These calculated values have been blurred a little, so none is exact

Calculations on a calcium–calcium defect pair (CaAl–CaAl) in α-Al₂O₃ with approximate HSE06 hybrid DFT yield a pair binding energy (energy released on pairing) for neutral defects of 0.84 eV.